Estimates for ideal, clean interfaces

the RuAl (110)/YSb (100) interface was studied in ML-predicted r2SCAN+rVV10, where its work of separation per unit area equals 2.3 J/m2. Zn (0001) in contact with Sr-terminated SrZrO₃ (010) was studied in ML-predicted r2SCAN+rVV10 (remark: this method failed a lab check: a work of adhesion's change between two substrates), where its interface separation energy equals 0.9 J/m2. the Pb (110)/LaSn₃ (100) interface was studied in ML-predicted r2SCAN+rVV10, where its work of separation per unit area equals 1.2 J/m2. the WTe₂ (001)/tetragonal GeO₂ (100) interface was studied in ML-predicted r2SCAN+rVV10 (remark: this method failed a lab check: work of separation), where its work of separation per unit area equals 0.3 J/m2. the InSe (0001) [P6̄m2]/La₂O₂Te (101) interface was studied in ML-predicted r2SCAN+rVV10, where its work of separation per unit area equals 0.4 J/m2. Within ML-predicted r2SCAN+rVV10, the ScGe₂ (010)/LaZn₅ (101̄0) interface is found to have a work of separation per unit area of 2.8 J/m2. the cubic TaN (100)/ZnGa₂Se₄ (001) interface was studied in ML-predicted r2SCAN+rVV10 (remark: this method failed a lab check: work of separation), where its work of separation per unit area equals 1.5 J/m2. Fd-3m ZrW2(110) on P21/c SrNb2O6(010) was studied in ML-predicted r2SCAN+rVV10 (remark: this method failed a lab check: work of separation), where its work of separation per unit area equals 2.5 J/m2.